GaOCl homobilayer by ML-r2SCAN+rVV10 (remark: this method failed a lab check) -> interfacial work of separation 0.213 J/m^2
PbRbAsO$_{4}$ (P2$_{1}$/m), La substitutional on As ($\mathrm{La_{As}}$) by ML-r2SCAN with HSE06 band edges (remark: further charges may be stable) -> (1+/0) level relative to the valence band maximum 1.31 eV
(110)-oriented FeLiCs$_{2}$F$_{6}$ surface (Fm$\bar{3}$m), from the bulk band edges by ML-r2SCAN+U -> ionization energy 7.64 eV
a-ZrO$_{2}$ with a crystalline HfMo metal gate by ML-r²SCAN (remark: a learned potential made the glass; this method failed a lab check) -> EWF 3.60 eV
Ti$_{11}$Li$_{4}$O$_{24}$ (P1) by ML-HSE06 -> estimated band-gap energy 4.47 eV
PaRbTeO$_{6}$ (Ima2), neutral missing O atom ($\mathrm{V_{O}}$), μ_O at the O-rich limit by ML-r²SCAN -> defect formation energy 2.53 eV
a-Al$_{6}$Sb$_{15}$Te$_{24}$Se$_{55}$ (at.%) by ML-HSE06 (remark: a learned potential made the glass) -> estimated band gap (tail states excluded) 1.43 eV
amorphous Ge45Si15As26S14 by an ML model of a learned potential -> density ρ 4.23 g/cm^3
MoSi$_{2}$(110) contact to single-layer HfS$_{2}$ by ML-r2SCAN+rVV10 with HSE06 band edges (remark: this method failed a lab check) -> electron injection barrier 0.27 eV
Ge$_{0.4375}$Si$_{0.5625}$–Ge$_{0.5}$Si$_{0.5}$ heterointerface on a (001) Si$_{0.125}$Ge$_{0.875}$ substrate by ML-HSE06+SOC (remark: this method failed a lab check) -> conduction band discontinuity ΔE$_{c}$ (positive if higher in Si$_{0.5}$Ge$_{0.5}$) 0.06 eV
Au3Ta on amorphous SiO2 by ML-r²SCAN (remark: a learned potential made the glass) -> work of separation with slabs frozen at the interface geometry 0.12 J/m^2
Sc$_{2}$Hf$_{3}$Ge$_{11}$C$_{9}$ (R$\bar{3}$m), neutral missing C atom ($\mathrm{V_{C}}$), μ_C at the C-rich limit by ML-r²SCAN -> defect formation energy 0.72 eV
(001)-oriented La$_{5}$CN$_{4}$ surface (I4/m) by ML-r2SCAN+rVV10 -> work function 2.75 eV
Pt$_{2}$Mn$_{2}$YDy$_{6}$Li$_{4}$ (P3m1) by ML-r²SCAN -> Drude plasma frequency calculated with r2SCAN 1.85 eV
Ni$_{14}$Y$_{7}$La$_{10}$Te$_{36}$ (P2$_{1}$/m) by ML-r2SCAN+rVV10 -> E$_{form}$ -1.17 eV atom⁻¹
a-SiO$_{2}$ with a largely disordered NiMg metal gate by ML-r²SCAN (remark: a learned potential made the glass) -> work of separation with slabs frozen at the interface geometry 2.11 J/m^2
KSc$_{4}$O$_{2}$ (Cmcm) by ML-r²SCAN -> estimated band-gap energy 0.00 eV
amorphous Si36Al32B32 oxynitride with 45% N by ML-r²SCAN (remark: a learned potential made the glass) -> static dielectric constant 6.71
a-ZrO$_{2}$ with a crystalline VC metal gate, with 4.5 O/nm² at the interface by ML-r²SCAN (remark: a learned potential made the glass; this method failed a lab check) -> EWF 3.86 eV
BeCs$_{2}$Br$_{4}$ (P2$_{1}$/c) by ML-r2SCAN+rVV10 -> effective mass of electrons 0.37 m₀
Cu$_{2}$NbMnS$_{5}$ (Amm2) by ML-r²SCAN -> plasma frequency 1.06 eV
(211)-oriented CuRb$_{2}$SiSe$_{4}$ surface (I$\bar{4}$2m) by ML-r2SCAN+rVV10 -> γ$_{surf}$ 0.30 J/m^2
(100)-oriented Ga$_{4}$KC$_{2}$Sb$_{3}$ surface (Amm2) by ML-r²SCAN -> γ$_{surf}$ 0.35 J/m^2
a-Si$_{0.8}$Ca$_{0.2}$O$_{1.158}$N$_{0.428}$ by an ML model of a learned potential -> density ρ 2.72 g/cm^3
IrNi$_{2}$Cr (P4/mmm) by ML-r²SCAN -> plasma frequency 5.37 eV
SnCdAg$_{2}$TeSe$_{3}$ (P2$_{1}$/m) by ML-r2SCANh -> electronic dielectric constant 8.1
Ge with an a-Ho$_{2}$Ba$_{2}$O$_{5}$ overlayer by ML-r2SCAN with hybrid band edges (remark: a learned potential made the glass; this method failed a lab check; 4f levels left out) -> conduction band discontinuity ΔE$_{c}$ (positive if higher in Ho$_{2}$Ba$_{2}$O$_{5}$) 2.14 eV
(103)-oriented Al$_{2}$MgS$_{4}$ surface (I$\bar{4}$2m) by ML-r2SCAN+rVV10 -> ionization energy 6.64 eV
YRh on AlN(10-10) by ML-r²SCAN -> interface energy E$_{int}$ 1.42 J/m^2
TiS$_{2}$ (P6$_{3}$/mmc), S antisite on the Ti site ($\mathrm{S_{Ti}}$) by ML-DD-RSH-CAM (remark: further charges may be stable) -> (0/1−) level relative to the valence band maximum 0.62 eV
InP–InP$_{0.5}$As$_{0.5}$ heterointerface on a (110) GaSb substrate by ML-HSE06+SOC (remark: this method failed a lab check) -> valence band discontinuity ΔE$_{v}$ (positive if higher in InP) -0.14 eV
NiMg$_{30}$YO$_{32}$ (P4/mmm) by ML-r2SCAN+U -> shear modulus 123 GPa